These calculated values have been blurred a little, so none is exact

With approximate HSE06, we obtain for vacancy-mediated Sc diffusion in Al2O3 [C2/m] (θ-phase, on Al's site, paired with a vacancy of Al, charge -3) an energy barrier for diffusion (excluding formation) (along [0 1 0]) of 2.69 eV.